Machine-learning estimates, not calculations

Within estimated HSE06, a single I atom replacing O in the first coordination shell of one N atom in an interstitial position in monoclinic HfO2 (remark: shallow levels aren't counted) is found to have a +2/0 level relative to the VBM of 2.38 eV. The first-neighbour pair formed by substitutional Y on the Si site and an interstitial Fe atom in silicon was studied in ML-HSE06 (remark: shallow levels aren't counted), where its +2/+1 level, VBM-referenced equals 0 eV. C on O's site next to Li on Mg's site in MgO (space group Fm-3m) was studied in estimated HSE06, where its pair binding energy (C_O(+2) + Li_Mg(-1) → C_O–Li_Mg(+1)) equals 1.73 eV. Within ML-estimated HSE06, a nearest-neighbor pair of P on the Si site and Lu on the Si site in 4H-SiC is found to have a reaction energy gain for Lu_Si(0) + P_Si(+1) → Lu_Si–P_Si(+1) of 0.28 eV. A N interstitial beside C substituting for O in wurtzite ZnO (space group P63mc) was studied in ML-predicted HSE06, where its binding energy (positive if they attract) (Fermi level at mid-gap) equals 2.26 eV. Na_Ti–V_Ti pair in hcp Ti was studied in surrogate r2SCAN, where its rate-limiting migration barrier equals 0.94 eV. The As-on-Se substitution directly beside one Na atom in place of a host W atom in bulk 2H-WSe2 was studied in surrogate HSE06, where its binding energy (positive if they attract) (Fermi level at mid-gap) equals 0.14 eV. The C_Al substitutional defect and interstitial N on neighbouring sites in corundum (Al2O3) was studied in ML-predicted HSE06 (remark: shallow levels aren't counted), where its 0/-2 charge-state transition energy above the VBM equals 5.2 eV.